Approximate values from a learned model for materials that may not exist (not first-principles results).

[ML-r²SCAN] TaIr3 on CdSe(0001): interfacial energy γ = 1.54 J m-2
[ML-r²SCAN+rVV10 with HSE06 band edges] 1L-BiOBr supported on As (01-12) (remark: this method failed a lab check): Ec − EF at the interface = -0.21 eV
[ML-r²SCAN+rVV10] Cs2PbCeSe4 (#124): predicted band-gap energy = 0.56 eV
[ML-r²SCAN] SiO2-MgO-Ta2O5 glass (molar ratio 91.4:7.1:1.5) (remark: a learned potential made the glass): predicted bandgap with tail states = 4.47 eV